Machine-learning estimates, not calculations

Calculations on CaMnO$_3$(010) with a SnO(001) overlayer with ML-estimated r2SCAN+rVV10 yield a W$_{sep}$ of 0.86 J m⁻².
With ML-estimated r2SCAN+rVV10, we obtain for tetragonal PbTiO$_3$(100) with a Ho(10$\bar{1}$0) overlayer (remark: this method failed a lab check: work of separation) a W$_{sep}$ of 2.83 J m⁻².
With ML-estimated r2SCAN+rVV10, we obtain for Pb(001) on a Ta$_2$B(101) substrate (remark: this method has passed no lab check, and failed one on pairs that react) a W$_{sep}$ of 2.22 J m⁻².
With ML-estimated r2SCAN+rVV10, we obtain for Na(110) on YSi(010) (CrB structure) (remark: this method has passed no lab check, and failed one on pairs that react) a W$_{sep}$ of 0.68 J m⁻².
With ML-estimated r2SCAN+rVV10, we obtain for Ta$_2$O$_5$(100) with a V$_2$AlC(0001) overlayer (remark: this method failed a lab check: work of separation) a W$_{sep}$ of 2.72 J m⁻².
With ML-estimated r2SCAN+rVV10, we obtain for β-W(111) with a Cd(0001) overlayer a W$_{sep}$ of 2.94 J m⁻².
With ML-estimated r2SCAN+rVV10, we obtain for Pm-3m PbTiO3(100) on P4/nmm AgLaOS(102) a W$_{sep}$ of 1.57 J m⁻².
Calculations on In(101) with a Cu$_3$Al(100) overlayer with ML-estimated r2SCAN+rVV10 yield a W$_{sep}$ of 1.64 J m⁻².
With ML-estimated r2SCAN+rVV10, we obtain for HoS(100) with a TiB(001) overlayer a W$_{sep}$ of 2.09 J m⁻².
Calculations on SrTe(100) with a SiO$_2$(001) (P4$_1$2$_1$2) overlayer with ML-estimated r2SCAN+rVV10 yield a W$_{sep}$ of 1.58 J m⁻².
With ML-estimated r2SCAN+rVV10, we obtain for Fm-3m TaC(100) on P63/mmc Dy(10-10) a W$_{sep}$ of 2.61 J m⁻².
Calculations on CdTe(111)A with a MgAg(111) overlayer with ML-estimated r2SCAN+rVV10 (remark: this method failed a lab check: work of separation) yield a W$_{sep}$ of 1.07 J m⁻².
With ML-estimated r2SCAN+rVV10, we obtain for AuZn(110) with a CoSn(20$\bar{2}$1) overlayer a W$_{sep}$ of 2.04 J m⁻².
Calculations on Cs$_2$HgO$_2$(110) with a K$_3$Sb(10$\bar{1}$1) overlayer with ML-estimated r2SCAN+rVV10 yield a W$_{sep}$ of 0.4 J m⁻².
Calculations on Cs$_2$Se$_3$(110) with a SrF$_2$(111) overlayer with ML-estimated r2SCAN+rVV10 yield a W$_{sep}$ of 0.23 J m⁻².
With ML-estimated r2SCAN+rVV10, we obtain for Al$_4$CO$_4$(010) with a Pd(111) overlayer (remark: this method failed a lab check: work of separation) a W$_{sep}$ of 1.58 J m⁻².